Learned estimates of DFT results for possibly hypothetical materials (not simulated directly):

amorphous B$_{0.57}$Al$_{0.43}$O$_{1.05}$N$_{0.3}$
functional: ML-r2SCAN+rVV10
remark: a learned potential made the glass
mass per unit volume: 2.49 g cm⁻³

amorphous Hf71Al29 oxynitride with 40% N
functional: ML-r2SCAN+rVV10
remark: a learned potential made the glass
mass per unit volume: 8.45 g cm⁻³

amorphous Ge$_{45}$Se$_{27}$Sb$_{21}$S$_{7}$
functional: ML-r2SCAN+rVV10
remark: a learned potential made the glass
mass per unit volume: 5.05 g cm⁻³

amorphous Bi36S34Si16W14 oxide
functional: ML-r2SCAN+rVV10
remark: a learned potential made the glass
mass per unit volume: 5.39 g cm⁻³

amorphous Y76Si24 oxynitride with 43% N
functional: ML-r2SCAN+rVV10
remark: a learned potential made the glass
mass per unit volume: 4.73 g cm⁻³

amorphous Nb$_{2}$O$_{5}$-Bi$_{2}$O$_{3}$ (44 mol% Bi$_{2}$O$_{3}$, balance Nb$_{2}$O$_{5}$)
functional: ML-r2SCAN+rVV10
remark: a learned potential made the glass
mass per unit volume: 6.30 g cm⁻³

amorphous Al42Ca29Fe29 oxide
functional: ML-r2SCAN+rVV10
remark: a learned potential made the glass
mass per unit volume: 3.49 g cm⁻³

amorphous N$_{41}$Mo$_{33}$W$_{26}$
functional: ML-DFT (r2SCAN)
remark: a learned potential made the glass
mass per unit volume: 11.48 g cm⁻³